A fitted model's guesses for possibly hypothetical materials (not first-principles results)

Calculations on monoclinic Ta₂NdBaN₅ (Cc, No. 9) with ML-r2SCAN shifted to the HSE06 gap yield a 589 nm birefringence of 0.29. With ML-r2SCAN shifted to the HSE06 gap, we obtain for monoclinic CeAgO₅As (C2/c, No. 15) a 589 nm birefringence of 0.218. Calculations on tetragonal BeBa₃Te₄ (I4̄2m, No. 121) with ML-r2SCAN+rVV10 shifted to the HSE06 gap yield a 589 nm birefringence of 0.051. With ML-r2SCAN+rVV10 shifted to the HSE06 gap, we obtain for SbHTeS (R3m) a 589 nm birefringence of 0.93. With ML-r2SCAN shifted to the HSE06 gap, we obtain for orthorhombic BiTaO₄ (Pna2₁, No. 33) a 589 nm birefringence of 0.072. With ML-r2SCAN shifted to the HSE06 gap, we obtain for tetragonal HfLaCsO₄ (I4mm, No. 107) a 589 nm birefringence of 0.052. With ML-r2SCAN shifted to the HSE06 gap, we obtain for trigonal MgGeSeO₆ (P3̄1c, No. 163) a 589 nm birefringence of 0.093. With ML-r2SCAN+rVV10 shifted to the HSE06 gap, we obtain for orthorhombic Ba₃SbP (Cmmm, No. 65) a 589 nm birefringence of 0.42. With ML-r2SCAN shifted to the HSE06 gap, we obtain for monoclinic CuGa₂O₂F (C2/m, No. 12) a 589 nm birefringence of 0.28. Calculations on monoclinic Sr₂Co₅Si₅Pb₃O₂₀ (Pm, No. 6) with ML-r2SCAN+U shifted to the HSE06 gap yield a 589 nm birefringence of 0.0211. Calculations on CuInBr4 (I-4) with ML-r2SCAN+rVV10 shifted to the HSE06 gap yield a 589 nm birefringence of 0.041. With ML-r2SCAN shifted to the HSE06 gap, we obtain for trigonal Ni₃Zn₉Pu₄P₈O₃₂ (P3̄c1, No. 165) a 589 nm birefringence of 0.044. Calculations on orthorhombic Bi₂PdBa₃ (Pnma, No. 62) with ML-r2SCAN shifted to the HSE06 gap yield a 589 nm birefringence of 0.48. With ML-r2SCAN+rVV10 shifted to the HSE06 gap, we obtain for orthorhombic CH₄AgClN₂S (Pbca, No. 61) a 589 nm birefringence of 0.163. With ML-r2SCAN shifted to the HSE06 gap, we obtain for triclinic C₆H₉O₉P₃ (P1̄, No. 2) a 589 nm birefringence of 0.231. With ML-r2SCAN+U shifted to the HSE06 gap, we obtain for triclinic MoTi₃P₆O₂₄ (P1, No. 1) a 589 nm birefringence of 0.0247.